| Crystal | Theory | Remark | Work of separation [J/m²] |
|---|---|---|---|
| YGe₃(010) [Cmcm]/Cu₃Al(100) [Pmmn] stack | ML-r²SCAN+rVV10 | this method failed a lab check | 2.64 |